Calculated results with some random noise added

According to approximate HSE06, the 1NN complex of substitutional N on the O site with an empty O lattice site in HfO2 [Pca21] (remark: N_O–v_O(+6) may not be converged; N_O–v_O(+5) may not be converged; a level of N_O–v_O may be missing) has a ε(+6/+5) above the valence band maximum of 0.91 eV.